Approximate values from a learned model for known or invented materials (not simulated directly):

We ran ML-r2SCAN+rVV10 on monoclinic RbYSiS₄ (space group P2₁) and found that its volume is 25 Å³/atom.

We ran ML-r2SCAN+rVV10 on hexagonal mercury indium selenide HgInSe₂ (space group P6₃/mmc) and found that its volume is 27 Å³/atom.

We ran ML-r2SCAN+rVV10 on triclinic HgZn₂SiS₅ (space group P1) and found that its volume is 21 Å³/atom.

When monoclinic sodium yttrium tantalum oxide NaY₂TaO₆ (space group P2₁/c) is calculated with ML-r2SCAN+U, the volume is 13 Å³/atom.